Output of a DFT surrogate for possibly hypothetical materials (not calculations):

ML-r2SCAN+rVV10 with HSE06 band edges run on GdCuS2 [P21/c], S-on-Cu antisite, defect formation energy minimized over growth conditions (remark: further charges may be stable) finished: formation energy with Fermi level in mid gap = 1.59 eV
an ML model of a dielectric-dependent hybrid + SOC run on PbZrO3–CaZrO3 heterointerface on a (001) BaHf0.75Sn0.25O3 substrate (remark: this method failed a lab check) finished: hole barrier from the first layer into the second = 1.11 eV
ML-DFT-r2SCAN run on crystalline Ta3ZrC4/amorphous Al2O3 (remark: a learned potential made the glass; this method failed a lab check) finished: effective work function = 3.80 eV
ML-DFT-r2SCAN run on AgZn2GaS4 [I-42m], (102)-oriented surface finished: ionization potential = 6.07 eV
ML-DFT-r2SCAN run on GeZn4Se5 [P3m1], (11-20)-oriented surface finished: ionization potential = 5.52 eV
ML-r2SCAN with HSE06's shift run on amorphous Si57Sb20Hf13S10 oxide (remark: a learned potential made the glass; this method failed a lab check) finished: predicted Tauc gap = 4.85 eV
ML-DFT-r2SCAN run on Sc3ZrRh4 [R-3m], (01-18)-oriented surface finished: work function = 3.88 eV
ML-r2SCAN+rVV10 with HSE06 band edges run on monolayer PtSe2 on Ru(10-10) (remark: this method failed a lab check) finished: electron barrier = 1.32 eV